Rough figures, taken from calculations and perturbed at random

At the approximate HSE06 hybrid DFT level, a nearest-neighbor N_Si–S_Si pair in diamond cubic elemental silicon shows a binding energy of the complex (isolated defects minus complex) for N_Si⁰ + S_Si⁺ -> (N_Si–S_Si)⁺ of 2.84 eV.
According to approximate HSE06 hybrid DFT, a nearest-neighbor Mg_Hf–V_O pair in monoclinic ordered Hf0.5Zr0.5O2 (Pc) (ordered alloy phase) (remark: the host may rearrange around Mg_Hf–v_O(+2); a lower state of Mg_Hf–v_O(+2) may be missing; the host may rearrange around Mg_Hf(0)) has a binding energy of the complex (isolated defects minus complex) for Mg_Hf⁰ + V_O²⁺ -> (Mg_Hf–V_O)²⁺ of 1.72 eV.
According to approximate HSE06 hybrid DFT, a nearest-neighbor Ca_La–Ca_La pair in rhombohedral perovskite lanthanum aluminium oxide has a binding energy of the complex (isolated defects minus complex) for Ca_La⁻ + Ca_La⁻ -> (Ca_La–Ca_La)²⁻ of 0.03 eV.
At the approximate HSE06 hybrid DFT level, a nearest-neighbor O_N–V_Al pair in w-aluminium nitride (remark: v_Al can rearrange into a lower defect) shows a binding energy of the complex (isolated defects minus complex) for O_N⁺ + V_Al⁰ -> (O_N–V_Al)⁺ of 0.82 eV.
According to approximate HSE06 hybrid DFT, a nearest-neighbor N_O–S_O pair in monoclinic gallium sesquioxide has a binding energy of the complex (isolated defects minus complex) for Fermi level in the middle of the gap of 1.41 eV.
According to approximate HSE06 hybrid DFT, a nearest-neighbor B_Be–Li_Be pair in bromellite (beryllium monoxide) has a binding energy of the complex (isolated defects minus complex) for neutral defects of 8.12 eV.
At the approximate HSE06 hybrid DFT level, a nearest-neighbor Al_Zr–Al_Zr pair in m-zirconium(IV) oxide shows a binding energy of the complex (isolated defects minus complex) for Al_Zr⁻ + Al_Zr⁻ -> (Al_Zr–Al_Zr)²⁻ of 0.08 eV.
According to approximate HSE06 hybrid DFT, a nearest-neighbor N_O–Si_Hf pair in zircon-type hafnium(IV) silicate has a binding energy of the complex (isolated defects minus complex) for neutral defects of 0.76 eV.
At the approximate HSE06 hybrid DFT level, a nearest-neighbor Mg_C–V_C pair in cubic diamond (carbon) (remark: Mg_C–v_C(-4) may not be converged) shows a binding energy of the complex (isolated defects minus complex) for Mg_C²⁻ + V_C²⁻ -> (Mg_C–V_C)⁴⁻ of 6.6 eV.
At the approximate HSE06 hybrid DFT level, a nearest-neighbor C_N–Ge_Ga pair in alpha-gallium mononitride shows a binding energy of the complex (isolated defects minus complex) for C_N⁻ + Ge_Ga⁺ -> (C_N–Ge_Ga)⁰ of 1.34 eV.
At the approximate HSE06 hybrid DFT level, a nearest-neighbor Be_B–H_i pair in c-boron nitride shows a binding energy of the complex (isolated defects minus complex) for neutral defects of 5.81 eV.
According to approximate HSE06 hybrid DFT, a nearest-neighbor Ca_Y–Ca_Y pair in C-type yttrium sesquioxide has a binding energy of the complex (isolated defects minus complex) for Ca_Y⁰ + Ca_Y⁰ -> (Ca_Y–Ca_Y)⁰ of 0.48 eV.
At the approximate HSE06 hybrid DFT level, a nearest-neighbor Mg_Hf–Sr_Hf pair in o-hafnium(IV) oxide (Pca21) shows a binding energy of the complex (isolated defects minus complex) for Fermi level at the conduction band minimum of -0.46 eV.
According to approximate HSE06 hybrid DFT, a nearest-neighbor As_Ge–V_Ge pair in tetragonal germanium(IV) oxide (remark: the host may rearrange around As_Ge–v_Ge(0); As_Ge–v_Ge can rearrange into a lower defect; v_Ge(0) can rearrange into a lower defect; the host may rearrange around v_Ge(0); v_Ge can rearrange into a lower defect) has a binding energy of the complex (isolated defects minus complex) for neutral defects of 3.09 eV.
At the approximate HSE06 hybrid DFT level, a nearest-neighbor Ga_Al–Mg_Al pair in theta-aluminum(III) oxide (C2/m) shows a binding energy of the complex (isolated defects minus complex) for Ga_Al⁰ + Mg_Al⁰ -> (Ga_Al–Mg_Al)⁰ of -0.11 eV.
According to approximate HSE06 hybrid DFT, a nearest-neighbor Mg_Zn–H_i pair in wurtzite zinc monoxide (P63mc) has a binding energy of the complex (isolated defects minus complex) for Mg_Zn⁰ + H_i⁺ -> (Mg_Zn–H_i)⁺ of 0.17 eV.